{"formula": "CuMg2GaSe4", "sg": "I-42m", "case": "N at the Se position", "xc": "ML-r²SCAN with HSE06 band edges", "remark": "further charges may be stable", "acceptor ionization energy (1-/0) [eV]": 0.70}
{"formula": "LiLaTi2Cu4SeO7", "sg": "P-1", "xc": "ML-r2SCAN", "formation energy per atom [eV/atom]": -2.14}
{"formula": "Cu2Ni2O5", "sg": "Pna21", "xc": "ML-r²SCAN+U", "remark": "without LO-TO splitting", "highest optical phonon frequency at Γ [cm^-1]": 653}
{"formula": "Nb6TiCo6", "sg": "R-3m", "xc": "ML-r2SCAN", "bulk modulus K [GPa]": 191}
{"formula": "La2Au", "sg": "Pnma", "xc": "ML-PBEsol + SOC", "resistivity ρ at 300 K [micro-ohm cm]": 150}
{"formula": "La3Tm5O12", "sg": "I-43m", "case": "(100)-oriented surface, from the bulk band edges", "xc": "ML-HSE06", "remark": "4f levels left out", "ionisation energy [eV]": 5.26}
{"formula": "Pt4H", "sg": "I4/m", "xc": "ML-r2SCAN", "shear elastic modulus [GPa]": 48.8}
{"formula": "bilayer MoAg2Se4", "xc": "ML-r²SCAN+rVV10", "remark": "this method failed a lab check", "reversible work of separation per unit interface area [J/m^2]": 0.290}